Estimated by a model fitted to DFT

Calculations on P63/mmc NiAs(10-10) on I41/amd Sn(100) with ML-r2SCAN+rVV10 yield a work of separation of 1.3 J/m². With ML-r2SCAN+rVV10, we obtain for CaCl2(010) with a TaSb2(20-1) overlayer (remark: this method failed a lab check: work of separation) a work of separation of 0.2 J/m². Calculations on V(110) on NaF(110) with ML-r2SCAN+rVV10 (remark: this method failed a lab check: a work of adhesion's change between two substrates) yield a work of separation of 0.8 J/m². With ML-r2SCAN+rVV10, we obtain for MgAl2O4(100) with a BaZrO3(100) overlayer a work of separation of 2.1 J/m². Calculations on Fm-3m ZrN(100) on Pm-3m CsCl(100) with ML-r2SCAN+rVV10 (remark: this method failed a lab check: work of separation) yield a work of separation of 0.5 J/m². Calculations on TbMg(110) with a V2AlC(0001) overlayer with ML-r2SCAN+rVV10 yield a work of separation of 3 J/m². With ML-r2SCAN+rVV10, we obtain for Er(0001) with an IrO2(101) overlayer a work of separation of 5.8 J/m². Calculations on FeSe2(101) with an AlAs(110) overlayer with ML-r2SCAN+rVV10 yield a work of separation of 0.9 J/m². Calculations on HfSiO4(100) with a Rh2P(111) overlayer with ML-r2SCAN+rVV10 (remark: this method failed a lab check: work of separation) yield a work of separation of 0.8 J/m². Calculations on Al(110) with a Ta2Se(001) overlayer with ML-r2SCAN+rVV10 yield a work of separation of 0.5 J/m². Calculations on SiO2(101) (I-42d) with a cubic C(111) overlayer with ML-r2SCAN+rVV10 yield a work of separation of 2.5 J/m². Calculations on LaSF(101) with an YScO3(100) overlayer with ML-r2SCAN+rVV10 yield a work of separation of 1.2 J/m². With ML-r2SCAN+rVV10, we obtain for Na3As(10-10) with a rhombohedral GeTe(11-20) overlayer a work of separation of 0.6 J/m². Calculations on V2MoO8(010) with an AlB2-type YSi2(10-11) overlayer with ML-r2SCAN+rVV10 (remark: this method failed a lab check: work of separation) yield a work of separation of 2.1 J/m². Calculations on Si2N2O(100) with an Yb(111) overlayer with ML-r2SCAN+rVV10 (remark: this method failed a lab check: work of separation) yield a work of separation of 3.5 J/m². Calculations on BaMoO4(001) with a Si(110) overlayer with ML-r2SCAN+rVV10 yield a work of separation of 1 J/m². Calculations on Bi(0001) with a TaMoN(001) overlayer with ML-r2SCAN+rVV10 yield a work of separation of 0.8 J/m². With ML-r2SCAN+rVV10, we obtain for P63/mmc Zr(0001) on P63/mmc K3P(10-10) (remark: this method failed a lab check: work of separation) a work of separation of 0.8 J/m². With ML-r2SCAN+rVV10, we obtain for Im-3m Na(110) on Fd-3m Bi2Sn2O7(110) (remark: this method failed a lab check: work of separation) a work of separation of 1.5 J/m². Calculations on HgCdO2(11-1) with a Cu2SnTe3(010) overlayer with ML-r2SCAN+rVV10 (remark: this method failed a lab check: work of separation) yield a work of separation of 0.5 J/m². Calculations on BaNiF6(10-10) with a Si2N2O(110) overlayer with ML-r2SCAN+rVV10 yield a work of separation of 1.8 J/m². With ML-r2SCAN+rVV10, we obtain for NiB(110) with a CuAl2(101) overlayer a work of separation of 3.4 J/m². Calculations on MgF2(110) with a GdInO3(10-10) overlayer with ML-r2SCAN+rVV10 yield a work of separation of 1.1 J/m². With ML-r2SCAN+rVV10, we obtain for I4/mmm ZrAl3(101) on Pm-3m YZn(100) a work of separation of 2.8 J/m². Calculations on MgCu2(100) with a Mo2N(101) overlayer with ML-r2SCAN+rVV10 yield a work of separation of 3.7 J/m². Calculations on ZrC(100) with a TiO(20-1) overlayer with ML-r2SCAN+rVV10 yield a work of separation of 2.2 J/m². With ML-r2SCAN+rVV10, we obtain for I41/amd Sn(100) on I-42d MgSiAs2(101) (remark: this method failed a lab check: work of separation) a work of separation of 0.9 J/m². Calculations on P4/nmm BaHBr(001) on I4/mcm RbN3(001) with ML-r2SCAN+rVV10 yield a work of separation of 0.4 J/m². Calculations on Pt3Sn(111) on tetragonal zirconia-structured HfO2(001) with ML-r2SCAN+rVV10 (remark: this method failed a lab check: a work of adhesion's change between two substrates) yield a work of separation of 0.9 J/m². With ML-r2SCAN+rVV10, we obtain for Cs2PtC2(10-10) with a TiSi(110) overlayer (remark: this method failed a lab check: work of separation) a work of separation of 0.7 J/m². Calculations on Li(110) on Mo-terminated SrMoO3(001) with ML-r2SCAN+rVV10 (remark: this method has passed no lab check, and failed one on pairs that react) yield a work of separation of 1.7 J/m². Calculations on TiGe2(111) with a TbZn(100) overlayer with ML-r2SCAN+rVV10 yield a work of separation of 2.8 J/m².